Machine-learning estimates, not calculations

| Compound | System | Functional | Result |
|---|---|---|---|
| sinoite (Si2N2O) | complex of the Ge_Si substitutional defect and the C_N substitutional defect at nearest-neighbour separation | estimated HSE06 | binding energy when E_F lies at the valence band's top 0.24 eV |
| α-quartz SiO2 | B_Si-Hf_Si complex | estimated HSE06 | fixed-charge binding energy for B_Si(+1) + Hf_Si(0) → B_Si–Hf_Si(+1) 0.59 eV |